Estimates, from a fitted model

# ML-estimated static dielectric constant; ML-estimated Debye temperature θ_D [K]; ML-estimated highest Γ-point phonon frequency [THz]; ML-estimated thermal expansion coefficient α [10⁻⁶/K]
O10Pr2Rh3V: 15.0, 410, 22.6, 8.0
SbBiO3: 23.1, 240, 19.9, 13.0
DyO3Y: 16.8, 440, 18.6, 8.5
Rb4TeAs2O10: 7.7, 260, 27.2, 25.0
LiDyN4O12: 5.6, 290, 47.4, 24.1
CsNd0.9Pr0.1P2O7: 8.3, 310, 34.9, 15.3
Li2MgHfO4: 14.8, 550, 20.4, 13.8
monoclinic Ce2Br4.85Cl0.15 (P21/m): 9.0, 160, 5.78, 23.1